SiO2–W3Ta interface / ML-r2SCAN (remark: a learned potential made the glass; this method failed a lab check) / effective work function: 4.11 eV
HfSiO4–Ta3Co interface / ML-r2SCAN (remark: a learned potential made the glass; this method failed a lab check) / effective work function: 4.14 eV
Al2O3–Re3Sn interface / ML-r2SCAN (remark: a learned potential made the glass; this method failed a lab check) / effective work function: 4.52 eV
crystalline Si on amorphous HfSiO4 / ML-r2SCAN (remark: a learned potential made the glass; this method failed a lab check) / effective work function: 4.05 eV
HfO2–Cd3Y interface / ML-r2SCAN (remark: a learned potential made the glass; this method failed a lab check) / effective work function: 3.41 eV
HfO2–Y3Pt interface, with 2 interfacial O atoms per nm² / ML-r2SCAN (remark: a learned potential made the glass; this method failed a lab check) / effective work function: 3.32 eV
Ta3Tc on amorphous SiO2 / ML-r2SCAN (remark: a learned potential made the glass; this method failed a lab check) / effective work function: 4.03 eV
SiO2–crystalline HfTaN2 interface / ML-r2SCAN (remark: a learned potential made the glass; this method failed a lab check) / effective work function: 4.52 eV
SiO2–Tl3Mo interface / ML-r2SCAN (remark: a learned potential made the glass; this method failed a lab check) / effective work function: 3.75 eV
Al2O3–crystalline IrTa interface / ML-r2SCAN (remark: a learned potential made the glass; this method failed a lab check) / effective work function: 4.39 eV
Sb3Al on amorphous Al2O3 / ML-r2SCAN (remark: a learned potential made the glass; this method failed a lab check) / effective work function: 4.20 eV
MoGa on amorphous HfO2 / ML-r2SCAN (remark: a learned potential made the glass; this method failed a lab check) / effective work function: 3.98 eV
Mn3W on amorphous Al2O3 / ML-r2SCAN (remark: a learned potential made the glass; this method failed a lab check) / effective work function: 4.14 eV
Al2O3–Tl3Al interface / ML-r2SCAN (remark: a learned potential made the glass; this method failed a lab check) / effective work function: 3.71 eV
HfSiO4–Os3Hf interface / ML-r2SCAN (remark: a learned potential made the glass; this method failed a lab check) / effective work function: 4.27 eV
largely disordered CrMg on amorphous ZrO2 / ML-r2SCAN (remark: a learned potential made the glass; this method failed a lab check) / effective work function: 3.52 eV
Al2O3–crystalline CuRh interface, with 2 interfacial O atoms per nm² / ML-r2SCAN (remark: a learned potential made the glass; this method failed a lab check) / effective work function: 5.45 eV
Al2O3–HfSi interface, with 7 interfacial O atoms per nm² / ML-r2SCAN (remark: a learned potential made the glass; this method failed a lab check) / effective work function: 4.08 eV
Ru3Nb on amorphous HfO2 with 4.5 O/nm² between them / ML-r2SCAN (remark: a learned potential made the glass; this method failed a lab check) / effective work function: 4.57 eV
HfSiO4–AlSr interface / ML-r2SCAN (remark: a learned potential made the glass; this method failed a lab check) / effective work function: 3.63 eV
Co3Pd on amorphous HfO2 / ML-r2SCAN (remark: a learned potential made the glass; this method failed a lab check) / effective work function: 4.44 eV
crystalline VWN2 on amorphous HfO2 / ML-r2SCAN (remark: a learned potential made the glass; this method failed a lab check) / effective work function: 3.91 eV
WSi3 on amorphous Al2O3 with 4.5 O/nm² between them / ML-r2SCAN (remark: a learned potential made the glass; this method failed a lab check) / effective work function: 4.35 eV
HfO2–IrTc interface, with 7 interfacial O atoms per nm² / ML-r2SCAN (remark: a learned potential made the glass; this method failed a lab check) / effective work function: 5.43 eV